| compound | theory | remark | W_sep [J m⁻²] |
|---|---|---|---|
| scheelite-type ZrGeO4(001)/CrB-type NiB(010) junction | ML-r2SCAN+rVV10 | this method failed a lab check | 0.9 |
| cubic Ag2O(110)/rhombohedral RbHoO2(10-14) junction | ML-r2SCAN+rVV10 | this method failed a lab check | 1.2 |
| 4H SiC(11-20) on P21/c Ba2Bi2O5(100) | ML-r2SCAN+rVV10 | this method failed a lab check | 1.5 |
| orthorhombic Ni2Ge(100)/B2 VTc(100) junction | ML-r2SCAN+rVV10 | this method failed a lab check | 4.8 |
| cubic LaSe(100)/monoclinic Y2SiO5(10-1) junction, coincidence cell 2 | ML-r2SCAN+rVV10 | this method failed a lab check | 0.9 |
| body-centered tetragonal In(101)/rhombohedral B(10-11) junction | ML-r2SCAN+rVV10 | this method failed a lab check | 2.2 |
| trigonal La2O3(0001)/rhombohedral RbSmO2(0001) junction, coincidence cell 2 | ML-r2SCAN+rVV10 | this method failed a lab check | 0.2 |
| hexagonal YGa2(10-11)/hexagonal Ti5Si3(0001) junction | ML-r2SCAN+rVV10 | this method failed a lab check | 2.7 |
| MAX-phase Ti2AlN(0001)/zinc-blende ZnTe(100) junction | ML-r2SCAN+rVV10 | this method failed a lab check | 2.5 |
| rhombohedral Ti5Al2C3(0001)/tetragonal PbTiO3(210) junction | ML-r2SCAN+rVV10 | this method failed a lab check | 3.4 |
| Pm-3m MgAg(100) on Fd-3m ZnAl2O4(111) | ML-r2SCAN+rVV10 | this method failed a lab check | 2.8 |
| tetragonal HfSiS(001)/trigonal Si3N4(10-10) junction | ML-r2SCAN+rVV10 | this method failed a lab check | 0.9 |
| WC-type MoP(0001)/orthorhombic MoO3(100) junction | ML-r2SCAN+rVV10 | this method failed a lab check | 2.6 |
| cubic BaZrO3(110)/orthorhombic Sr3GeO(100) junction | ML-r2SCAN+rVV10 | this method failed a lab check | 0.9 |
| TaN(10-10) (P-62m)/mullite-type Bi2Al4O9(010) junction | ML-r2SCAN+rVV10 | this method failed a lab check | 2.4 |
| cubic CaS(100)/cubic LaAlO3(110) junction | ML-r2SCAN+rVV10 | this method failed a lab check | 0.7 |
| tetragonal SnO2(110)/rhombohedral PdCoO2(01-12) junction | ML-r2SCAN+rVV10 | this method failed a lab check | 1.4 |
| tetragonal CuAl2(101)/B2 TiRe(111) junction | ML-r2SCAN+rVV10 | this method failed a lab check | 4.6 |
| cubic YZn(100)/hexagonal CdSe(11-20) junction | ML-r2SCAN+rVV10 | this method failed a lab check | 2.0 |
| tetragonal TaTe4(100)/TaN(10-11) (P-62m) junction | ML-r2SCAN+rVV10 | this method failed a lab check | 1.2 |
| cubic Nb3Pt(111)/trigonal SrZn2As2(0001) junction | ML-r2SCAN+rVV10 | this method failed a lab check | 2.8 |
| 4H-CdBr2(0001) [4H polytype]/tetragonal LaOF(101) junction | ML-r2SCAN+rVV10 | this method failed a lab check | 0.3 |
| perovskite YScO3(100)/cubic BP(110) junction | ML-r2SCAN+rVV10 | this method failed a lab check | 2.0 |
| tetragonal Mo3B2(100)/tetragonal Hf3Ge2(100) junction | ML-r2SCAN+rVV10 | this method failed a lab check | 4.7 |